Estimated by a model fitted to DFT

compound; method; remark; work of separation [J/m²]
NdCd(100)/PtGe(001); ML-estimated r²SCAN+rVV10; -; 3.22
SrRuO3(100)/ZnSnP2(110); ML-estimated r²SCAN+rVV10; this method failed a lab check: work of separation; 1.55
Fd-3m YPt2(110) on R3m MoS2(0001); ML-estimated r²SCAN+rVV10; this method failed a lab check: work of separation; 1.43
P63/mmc TiSe(10-10) on Fm-3m PbTe(111); ML-estimated r²SCAN+rVV10; this method failed a lab check: work of separation; 0.29
fcc Co(110)/Ti2O3(11-20); ML-estimated r²SCAN+rVV10; -; 2.75
Cmcm VB(010) on Pm-3m YPd3(100); ML-estimated r²SCAN+rVV10; -; 5.33
tugarinovite-type WO2(100)/In(101) interface; ML-estimated r²SCAN+rVV10; this method has passed no lab check, and failed one on pairs that react; 0.95
LiZn(110)/AgInSe2(110); ML-estimated r²SCAN+rVV10; this method failed a lab check: work of separation; 1.54
CoB(110)/TiSb2(110); ML-estimated r²SCAN+rVV10; -; 2.84
Pm-3m ZrIr3(100) on I4/mmm KrF2(101); ML-estimated r²SCAN+rVV10; this method failed a lab check: work of separation; 4.74
HfSi(001)/CaCN2(01-12); ML-estimated r²SCAN+rVV10; this method failed a lab check: work of separation; 1.22
Nb4N5(100)/Tl(10-11); ML-estimated r²SCAN+rVV10; -; 1.12
Ti3O(0001)/Au(111); ML-estimated r²SCAN+rVV10; -; 4.67
I4/mcm Mo5Ge3(110) on F-43m ZnTe(110); ML-estimated r²SCAN+rVV10; this method failed a lab check: work of separation; 1.67
Pm-3m TmAu(110) on I4/mcm W5Si3(101); ML-estimated r²SCAN+rVV10; -; 3.23
Co2FeAl(110)/BeS(110); ML-estimated r²SCAN+rVV10; this method failed a lab check: work of separation; 1.23
SrPd5(10-10)/LaBr3(10-10); ML-estimated r²SCAN+rVV10; this method failed a lab check: work of separation; 0.65
LaCuOS(101)/BaCl2(001); ML-estimated r²SCAN+rVV10; -; 0.64
W2C(010)/CaMoO4(101); ML-estimated r²SCAN+rVV10; this method failed a lab check: work of separation; 1.47
TbHg(110)/KPrS2(10-14); ML-estimated r²SCAN+rVV10; this method failed a lab check: work of separation; 0.98
Pnma SrCaGe(100) on R-3c AlF3(10-11); ML-estimated r²SCAN+rVV10; -; 0.98
Pd(100)/Pd7Se2(001); ML-estimated r²SCAN+rVV10; -; 2.98
ZrGe(110)/Mo2B(001); ML-estimated r²SCAN+rVV10; -; 3.65
Pt(110)/ferroelectric orthorhombic HfO2(100); ML-estimated r²SCAN+rVV10; this method failed a lab check: work of separation; 1.62
AlB2(0001)/GaAs(111)A; ML-estimated r²SCAN+rVV10; this method failed a lab check: work of separation; 1.56
V3B2(110)/WSe2(0001); ML-estimated r²SCAN+rVV10; this method failed a lab check: work of separation; 1.77
TiO2(112) (I41/amd)/KF(100); ML-estimated r²SCAN+rVV10; -; 0.38
KMgF3(100)/AlP(100); ML-estimated r²SCAN+rVV10; -; 0.99
PdAs2(100)/Xe(110); ML-estimated r²SCAN+rVV10; this method failed a lab check: work of separation; 0.16
ScGe(010)/InGa3N4(010) [wurtzite (11-20)]; ML-estimated r²SCAN+rVV10; this method failed a lab check: work of separation; 2.87
TiW(110) [bcc (110)]/K3AuO(110); ML-estimated r²SCAN+rVV10; this method failed a lab check: work of separation; 1.45
Sr-terminated cubic perovskite-type SrVO3(001)/Re(0001) interface; ML-estimated r²SCAN+rVV10; this method has passed no lab check, and failed one on pairs that react; 1.18